ML estimates for real and hypothetical materials:

We ran ML-r²SCAN on the Mn–Si antisite pair in tetragonal YMn4Si2 (P4_2/mnm) (charge: 0) and found that its energy to exchange two nearby atoms is 1.84 eV.
When the Si–Al antisite pair in orthorhombic Ba2Al3Si (Pmm2) (charge: 0) is calculated with ML-r²SCAN, the energy to exchange two nearby atoms is 0.20 eV.
When the Mn–Ge antisite pair in trigonal Mn2Ge (P-3m1) (charge: 0) is calculated with ML-r²SCAN, the energy to exchange two nearby atoms is 1.42 eV.
We ran ML-r²SCAN on the Mg–Sc antisite pair in cubic ScMg (Pm-3m) (charge: 0) and found that its energy to exchange two nearby atoms is 0.70 eV.
We ran ML-r²SCAN on the Zn–Sb antisite pair in triclinic ZnTiSb2O6 (P1) (charge: 0) and found that its energy to exchange two nearby atoms is 1.33 eV.
When Cr and Rh on each other's sites in CrRh3 (Pm-3m) (charge: 0) is calculated with ML-r²SCAN, the energy to exchange two nearby atoms is 0.75 eV.
When Ta and Bi on each other's sites in BiMgTaO6 (P42nm) (charge: 0) is calculated with ML-r²SCAN, the energy to exchange two nearby atoms is -0.04 eV.
We ran ML-r²SCAN on Al and B on each other's sites in B3AlN4 (Cm) (charge: 0) and found that its energy to exchange two nearby atoms is -0.13 eV.
When Hg and Ba on each other's sites in BaSrHgSn (F-43m) (charge: 0) is calculated with ML-r²SCAN+rVV10, the energy to exchange two nearby atoms is 1.64 eV.
When the Si–Zr antisite pair in hexagonal SiZr3N2 (P6_3/mmc) (charge: 0) is calculated with ML-r²SCAN, the energy to exchange two nearby atoms is 3.96 eV.
We ran ML-r²SCAN on the V–W antisite pair in tetragonal V3W2 (I4/mmm) (charge: 0) and found that its energy to exchange two nearby atoms is -0.12 eV.
When the Eu–Ir antisite pair in tetragonal EuIr2As2 (I4/mmm) (charge: 0) is calculated with ML-r²SCAN, the energy to exchange two nearby atoms is 4.26 eV.
We ran ML-r²SCAN on the Mg–Sc antisite pair in tetragonal ScMg7 (I4/mmm) (charge: 0) and found that its energy to exchange two nearby atoms is 0.29 eV.
We ran ML-r²SCAN on the Y–Te antisite pair in rhombohedral NaY2Te4 (R-3m) (charge: 0) and found that its energy to exchange two nearby atoms is 3.62 eV.
We ran ML-r²SCAN on the In–Pt antisite pair in rhombohedral PtMg9In2 (R-3m) (charge: 0) and found that its energy to exchange two nearby atoms is 0.85 eV.
When the Li–Nb antisite pair in trigonal Li2NbF6 (P-31m) (charge: 0) is calculated with ML-r²SCAN, the energy to exchange two nearby atoms is 3.63 eV.
We ran ML-r²SCAN on the Sr–Si antisite pair in tetragonal Sr5Si3 (I4/mcm) (charge: 0) and found that its energy to exchange two nearby atoms is 3.38 eV.
We ran ML-r²SCAN on the In–Rh antisite pair in tetragonal KRh4In5 (P4/nmm) (charge: 0) and found that its energy to exchange two nearby atoms is 1.96 eV.
We ran ML-r²SCAN on Al and C on each other's sites in Al2CO (R-3m) (charge: 0) and found that its energy to exchange two nearby atoms is 9.99 eV.
When the Sb–Hg antisite pair in monoclinic Sb2HgSc2S5 (Cm) (charge: 0) is calculated with ML-r²SCAN, the energy to exchange two nearby atoms is 0.54 eV.
We ran ML-r²SCAN on the Cu–Sr antisite pair in hexagonal SrCuP (P6_3/mmc) (charge: 0) and found that its energy to exchange two nearby atoms is 4.36 eV.
We ran ML-r²SCAN+rVV10 on the Al–B antisite pair in cubic B7AlAs8 (F-43m) (charge: 0) and found that its energy to exchange two nearby atoms is 1.36 eV.
We ran ML-r²SCAN on the Cr–Ge antisite pair in tetragonal Cr3GeTi (P-42_1m) (charge: 0) and found that its energy to exchange two nearby atoms is 1.37 eV.
We ran ML-r²SCAN+U on the Co–Cr antisite pair in cubic CoCr2O4 (Fd-3m) (charge: 0) and found that its energy to exchange two nearby atoms is 1.64 eV.